# Properties predicted by machine learning for materials that may not exist (not calculations)

We ran ML-r²SCAN on Sn14CrScO32 (C2, no. 5) (remark: without LO-TO splitting) and found that its highest zone-center phonon is 765 cm⁻¹.
When InAl2TiO6 (P1) is calculated with ML-r2SCAN+U, the estimated band gap is 1.52 eV.
When TiZr3Mg (C2/m, no. 12) is calculated with ML-r²SCAN, the shear modulus is 36.5 GPa.
When FeNi3 (110) on a TiC (100) substrate is calculated with ML-r2SCAN+rVV10 (remark: this method failed a lab check), the work of separation is 3.45 J/m².